Machine-learning estimates, not calculations

According to ML-estimated HSE06 hybrid DFT, an interstitial vanadium atom neighboring a S-on-Si substitution in 4H-SiC in P63mc, no. 186 has a binding energy (positive if they attract) (S_Si(0) + vanadium_i(-1) → S_Si–vanadium_i(-1)) of 1.78 eV.

According to estimated HSE06 hybrid DFT, Be on Hf's site next to F on O's site in monoclinic HfO2 in P21/c has a binding energy (positive if they attract) (Fermi level at the host's own trapped hole's level) of 0.24 eV.